According to ML-r²SCAN, F6HfHg (R-3, rhombohedral) has a predicted band gap with spin-orbit coupling of 4.08 eV.

At the ML-HSE level, K2O11Sb4 (Pmma, orthorhombic) shows a predicted band gap with spin-orbit coupling of 3.49 eV.

According to ML-HSE, Cl9Tl3W2 (P6_3/mmc, hexagonal) has a predicted band gap with spin-orbit coupling of 2.90 eV.

According to ML-r²SCAN, P2PdPt (P-3m1, trigonal) has a predicted band gap with spin-orbit coupling of 0.00 eV.

According to ML-r²SCAN, Fe3Ga6Pb2 (Cmm2, orthorhombic) has a predicted band gap with spin-orbit coupling of 0.00 eV.

According to ML-HSE, CuH2K (Fddd, orthorhombic) has a predicted band gap with spin-orbit coupling of 2.52 eV.

According to ML-r2SCAN+rVV10, Na3SbSe4Zn (P2_1/c, monoclinic) has a predicted band gap with spin-orbit coupling of 2.11 eV.

At the ML-r²SCAN level, Al21CoNi22Sc16Zr7 (Fm-3m, cubic) shows a predicted band gap with spin-orbit coupling of 0.01 eV.

At the ML-r2SCAN+U+rVV10 level, LiCdCoI2Cl3 (C2/m) shows a predicted band gap with spin-orbit coupling of 2.37 eV.

At the ML-HSE level, C12H11BrO4 (P-1, triclinic) shows a predicted band gap with spin-orbit coupling of 3.33 eV.

At the ML-r²SCAN level, BiTaV6 (Pm-3, cubic) shows a predicted band gap with spin-orbit coupling of 0.00 eV.

According to ML-r²SCAN, Cu8SnV3 (Cm, monoclinic) has a predicted band gap with spin-orbit coupling of 0.00 eV.

At the ML-r2SCAN+rVV10 level, ordered Cs0.5K0.5Rb0.5Li0.5Te (P6_3/mcm, hexagonal) shows a predicted band gap with spin-orbit coupling of 2.09 eV.

According to ML-HSE, Au2PbS2 (Pnma, orthorhombic) has a predicted band gap with spin-orbit coupling of 1.13 eV.

At the ML-r²SCAN level, SbTi2Y2 (P4/mbm, tetragonal) shows a predicted band gap with spin-orbit coupling of 0.00 eV.

At the ML-HSE level, C5H4ClNO3Se (P2_1/c, monoclinic) shows a predicted band gap with spin-orbit coupling of 3.44 eV.